Machine-learning estimates, not calculations

Compound  Method  Remark  Work of separation [J/m²]
TiSe(10-10)/CaBr<sub>2</sub>(010) interface  surrogate r²SCAN+rVV10  this method failed a lab check: work of separation  0.6
YGe(010)/Ru<sub>5</sub>Si<sub>3</sub>(110) interface  surrogate r²SCAN+rVV10  -  3.5
LaBi(100)/VN(100) interface  surrogate r²SCAN+rVV10  -  1.1
P6/mmm LaGa2(0001) on Pm-3m ScPt3(111)  surrogate r²SCAN+rVV10  -  3.2
Im-3m Mo(110) on Pnma SnSe(100)  surrogate r²SCAN+rVV10  this method failed a lab check: work of separation  2.2
Fe(110) on HfO2(001) (baddeleyite structure)  surrogate r²SCAN+rVV10  this method failed a lab check: a work of adhesion's change between two substrates  1.8
HfRu(110)/NdPt<sub>2</sub>(110) interface  surrogate r²SCAN+rVV10  -  3.7
Cd(0001)/rock salt-structured MgO(001) interface  surrogate r²SCAN+rVV10  this method failed a lab check: a work of adhesion's change between two substrates  0.4